Surrogate-model predictions

Fm-3m ZrN(100) on Pm-3m Cu3Au(111) was studied in surrogate r²SCAN+rVV10, where its work of interfacial separation equals 2.32 J/m².

Within surrogate r²SCAN+rVV10, orthorhombic Ni₂Si(101) on rhombohedral Bi₄Te₃(101̄4) (remark: this method failed a lab check: work of separation) is found to have a work of interfacial separation of 1.63 J/m².

tetragonal W₅Si₃(110) on cubic InP(110) was studied in surrogate r²SCAN+rVV10 (remark: this method failed a lab check: work of separation), where its work of interfacial separation equals 2.64 J/m².

hexagonal LaZn₅(101̄0) on rhombohedral Ba₂NF(101̄4) was studied in surrogate r²SCAN+rVV10 (remark: this method failed a lab check: work of separation), where its work of interfacial separation equals 1.49 J/m².

Within surrogate r²SCAN+rVV10, cubic HfRu(110) on cubic Pd₃Sn(110) is found to have a work of interfacial separation of 3.93 J/m².

Within surrogate r²SCAN+rVV10, rhombohedral Pd₂₀Te₇(011̄2) on hexagonal Pt₂Si₃(101̄0) is found to have a work of interfacial separation of 2.54 J/m².

Within surrogate r²SCAN+rVV10, cubic CsBr(110) on orthorhombic Gd₃NbO₇(100) is found to have a work of interfacial separation of 0.86 J/m².

Within surrogate r²SCAN+rVV10, SiC(110) [F4̄3m] on cubic La₂Zr₂O₇(110) is found to have a work of interfacial separation of 1.32 J/m².

monoclinic MgWO₄(010) on cubic Rb₂O(100) was studied in surrogate r²SCAN+rVV10, where its work of interfacial separation equals 0.41 J/m².

Al(001) on CeO2(110) (fluorite structure) was studied in surrogate r²SCAN+rVV10 (remark: this method failed a lab check: a work of adhesion's change between two substrates), where its work of separation (WoS) equals 1.69 J/m².

P63/mmc NbSe2(0001) on Pm-3m Ni3Si(100) was studied in surrogate r²SCAN+rVV10, where its work of interfacial separation equals 2.31 J/m².

Within surrogate r²SCAN+rVV10, hexagonal AlB₂(0001) on orthorhombic SrZnO₂(001) (remark: this method failed a lab check: work of separation) is found to have a work of interfacial separation of 1.6 J/m².

tetragonal TaNi₂(110) on hexagonal YCu₅(101̄0) was studied in surrogate r²SCAN+rVV10, where its work of interfacial separation equals 3.42 J/m².

Within surrogate r²SCAN+rVV10, a CoAl(110)/TaN-ended ε-TaN-structured TaN(0001) stack (remark: this method has passed no lab check, and failed one on pairs that react) is found to have a work of separation (WoS) of 2.65 J/m².

Within surrogate r²SCAN+rVV10, a Ce(111)/α-cristobalite-structured SiO₂(101) stack (remark: this method failed a lab check: a work of adhesion's change between two substrates) is found to have a work of separation (WoS) of 0.6 J/m².

tetragonal Ba₂Nb₅O₉(001) on cubic BaSnO₃(100) was studied in surrogate r²SCAN+rVV10 (remark: this method failed a lab check: work of separation), where its work of interfacial separation equals 3.2 J/m².